Neither calculated nor measured, every value below is a machine-learned model's estimate of what the named method would find. Some random noise has been added.

As for W(110) in contact with WSi2(101) across an interface containing an amount of F equivalent to 0.68 ML (remark: this method has passed no lab check, and failed one on pairs that react), the relaxed separation energy per unit area with ML-estimated r2SCAN+rVV10 comes out at about 0.6 J/m2.
Going by ML-estimated r2SCAN+rVV10, the interfacial work of separation (both surfaces relaxed, impurity retained by the one that binds it more strongly) for a film of K(110) on Ni2Si(100) with an amount of Mg equivalent to 2.50 ML at the interface (remark: this method has passed no lab check, and failed one on pairs that react) should be about 0.73 J/m2.
Our ML-estimated DFT (r2SCAN) estimate of the segregation energy (energy change on moving the dopant from inside the semiconductor to its most stable interface site) for the As-on-Si substitution at the interface of Ga (α-gallium) on Si(100) (remark: an idealized interface) is -1.4 eV.
In the ML-estimated DFT (r2SCAN) description of Sb on the Si sublattice at the V/Si(110) interface (remark: an idealized interface), the segregation energy (minimum dopant energy over interface sites minus its energy within the semiconductor) is about -0.82 eV.
What does ML-estimated hybrid DFT (HSE06) give for the binding energy for neutral pair from neutral constituents (> 0 is attractive) of the Fe-N pair (FeSn–NO) in tetragonal stannous oxide? 0.44 eV.
Note that the ML-estimated hybrid DFT (HSE06) interstitial detachment energy (cost of moving the added interstitial far from the cluster, all species neutral) for an interstitial Ru atom bound to the vacancy-dopant cluster N4V in Si-I is about 0.1 eV.
The predicted binding energy Eb (neutral defects, energy released on pairing) for an interstitial Fe atom neighboring a Sc-for-Si substitution in sinoite (disilicon dinitride oxide), using ML-estimated hybrid DFT (HSE06), is 5.0 eV.
The ML-estimated hybrid DFT (HSE06) functional places the binding energy (positive if they attract) (between neutral defects) for Bi on Si's site next to Sc on Si's site in diamond cubic Si (Fd-3m) at about 2.6 eV.
